tetragonal zirconium nickel phosphide Zr$_{7}$NiP$_{7}$ (space group #127); ML-r2SCAN; predicted VBM–CBM gap: 0.00 eV
β-(Al$_{x}$Ga$_{1-x}$)$_{2}$O$_{3}$ (x = 0.375)/β-Y$_{2}$O$_{3}$ heterojunction, coherently strained to (010)-oriented β-Ga$_{2}$O$_{3}$; an ML model of a dielectric-dependent hybrid + spin-orbit coupling (remark: this method failed a lab check); conduction band offset of β-Y$_{2}$O$_{3}$ with respect to β-Al$_{0.75}$Ga$_{1.25}$O$_{3}$: 1.04 eV
melt-quenched amorphous In$_{0.08}$Al$_{0.04}$Se$_{0.88}$; ML-r2SCAN+rVV10 (remark: a learned potential made the glass); elastic modulus (E): 15.7 GPa
β-(In$_{x}$Ga$_{1-x}$)$_{2}$O$_{3}$ (x = 0.125)/β-Al$_{0.25}$In$_{0.25}$Ga$_{1.5}$O$_{3}$ heterojunction, coherently strained to (010)-oriented β-AlGaO$_{3}$; an ML model of a dielectric-dependent hybrid + spin-orbit coupling (remark: this method failed a lab check); conduction band offset of β-Al$_{0.25}$In$_{0.25}$Ga$_{1.5}$O$_{3}$ with respect to β-In$_{0.25}$Ga$_{1.75}$O$_{3}$: 0.24 eV
orthorhombic Al$_{3}$AsCd$_{3}$SSb$_{2}$Se$_{2}$ (space group #29); ML-r2SCANh; ε$_{inf}$: 7.35
Tm2Mn3Sn2Te4S4 (space group P4/nmm); ML-r2SCAN+rVV10; electron band mass: 0.57 m_0
amorphous Ge39Ta37Ti18Hf6 oxide; ML-r2SCAN with HSE06's shift (remark: a learned potential made the glass; this method failed a lab check); predicted optical gap E$_{opt}$ from Tauc extrapolation: 4.63 eV
AlNbMoO7 (space group P2/c), interstitial O; ML-HSE06 (remark: further charges may be stable); (+1/0) charge transition level above the VBM: 1.70 eV
amorphous SiO$_{2}$/HfO$_{2}$ with a mixed-oxide dipole layer (75% Bi, 25% Sn); ML-r2SCAN (remark: a learned potential made the glass; this method failed a lab check; the HfO2 is largely crystalline); threshold-voltage change (ΔV$_{TH}$): -0.538 V
melt-quenched amorphous Sn$_{0.51}$Si$_{0.49}$O$_{2}$; ML-r2SCAN+rVV10 (remark: a learned potential made the glass); formation energy relative to the pure elements: -2.27 eV per atom
wolframite-type GaNbO$_{4}$, gallium vacancy (V$_{\mathrm{Ga}}$) diffusion, ion charge: 3, path: the easiest; ML-r2SCAN on a learned potential's paths; migration energy: 2.19 eV
monoclinic calcium titanium oxide Ca$_{2}$Ti$_{3}$O$_{8}$ (space group #12); ML-r2SCAN; ε$_{inf}$: 4.49
PbTiNb4 (space group F-43m); ML-r2SCAN; elastic shear modulus: 26.5 GPa
triclinic beryllium aluminum boride BeAl$_{2}$B$_{28}$(102) surface (space group #1); ML-r2SCAN; specific surface energy: 2.40 J m⁻²
tetragonal molybdenum zinc germanide Mo$_{2}$Zn$_{3}$Ge(103) surface (space group #123); ML-RPBE; DFT-RPBE adsorption energy E$_{ads}$ of N: -0.60 eV
orthorhombic Zr$_{2}$Mn$_{2}$In intermetallic (space group #65); ML-r2SCAN; bulk modulus K: 82 GPa